A fitted model's guesses for known or invented materials (not first-principles results):

When Zr18TlPdRh (space group P63mc, No. 186) is calculated with ML-DFT-r2SCAN, the mean imaginary dielectric constant ε₂ due to interband transitions at wavelengths of 800 to 2500 nm is 57.3. When Y2VCu5C7 (space group C2/m) is calculated with ML-DFT-r2SCAN, the elastic stiffness C11 is 276 GPa. When PrPd2Ge2 (space group I4/mmm, No. 139) is calculated with ML-DFT-r2SCAN, the absorptive part of the interband relative permittivity at 2 eV is 9.1. We ran ML-DFT-r2SCAN on LaHfMg2Si2Ag6 (space group P-1) and found that its R at λ = 550 nm is 53.6 %.